These calculated values have been blurred a little, so none is exact.

If you need the pairing energy for Fermi energy at the valence band edge (> 0 is attractive) for a phosphorus–phosphorus defect pair (P_N–P_N) in gallium nitride, approximate hybrid DFT (HSE06) gives about 1.5 eV.
When a hafnium–calcium defect pair (Hf_Al–Ca_Al) in alpha-alumina (No. 167) is treated with approximate hybrid DFT (HSE06), the pairing energy for Ca_Al[-1] + Hf_Al[-1] -> (Ca_Al-Hf_Al)[-2] (> 0 is attractive) is about 0.06 eV.
The value we adopt for the approximate DFT (r2SCAN) pairing energy for C_As[-1] + V_B[-2] -> (C_As-V_B)[-3] (> 0 is attractive) of a vacancy–carbon defect pair (V_B–C_As) in cubic boron arsenide is -0.40 eV.
For reference, the approximate hybrid DFT (HSE06) pairing energy for V_C[+2] + V_C[+2] -> (V_C-V_C)[+4] (> 0 is attractive) for a carbon divacancy (V_C–V_C) in 4H-silicon carbide is about -1.42 eV.
The short answer is that the approximate hybrid DFT (HSE06) pairing energy for Hf_Y[0] + O_i[-2] -> (Hf_Y-O_i)[-2] (> 0 is attractive) for an oxygen–hafnium defect pair (O_i–Hf_Y) in cubic yttrium oxide is -0.19 eV.
In the case of a vacancy of O next to interstitial H in HfSiO4 (I41/amd) (remark: the atom fills the vacancy), the pairing energy for Fermi energy at mid-gap (> 0 is attractive) from approximate hybrid DFT (HSE06) is about 1.81 eV.
What does approximate hybrid DFT (HSE06) give for the pairing energy for Fermi energy at mid-gap (> 0 is attractive) of a fluorine–carbon defect pair (F_i–C_Ga) in gallium nitride (remark: C_Ga–F_i can rearrange into a lower defect; F_i can rearrange into a lower defect)? about 1.34 eV.
The value we adopt for the approximate hybrid DFT (HSE06) pairing energy for Fermi level at the host's own trapped hole's level (> 0 is attractive) of a tantalum–lanthanum defect pair (Ta_Zr–La_Zr) in monoclinic zirconia (No. 14) (remark: the host may rearrange around La_Zr–Ta_Zr(+2); the host may rearrange around La_Zr(+2)) is about -0.13 eV.
If you need the pairing energy for P_N[0] + F_i[-1] -> (P_N-F_i)[-1] (> 0 is attractive) for a fluorine–phosphorus defect pair (F_i–P_N) in gallium nitride (remark: F_i can rearrange into a lower defect), approximate DFT (r2SCAN) gives 0.03 eV.
Evaluating the pairing energy for F_O[-1] + P_Si[+1] -> (F_O-P_Si)[0] (> 0 is attractive) for a phosphorus–fluorine defect pair (P_Si–F_O) in low quartz (silica) with approximate hybrid DFT (HSE06) gives about 3.07 eV.
Approximate PBE0 | a lanthanum–lanthanum defect pair (La_Hf–La_Hf) in o-hafnium oxide (No. 29) | pairing energy for La_Hf[0] + La_Hf[0] -> (La_Hf-La_Hf)[0] (> 0 is attractive) | about 0.6 eV
We consider a vacancy–nitrogen defect pair (V_Si–N_C) in 4H-silicon carbide (remark: N_C–v_Si can rearrange into a lower defect; v_Si can rearrange into a lower defect), for which the approximate hybrid DFT (HSE06) pairing energy for N_C[+1] + V_Si[-2] -> (N_C-V_Si)[-1] (> 0 is attractive) is 2.54 eV.
Q: What is the approximate hybrid DFT (HSE06) pairing energy for Al_Ga[0] + Cl_O[+1] -> (Al_Ga-Cl_O)[+1] (> 0 is attractive) for a chlorine–aluminum defect pair (Cl_O–Al_Ga) in beta-gallium oxide (No. 12)? A: -0.05 eV.
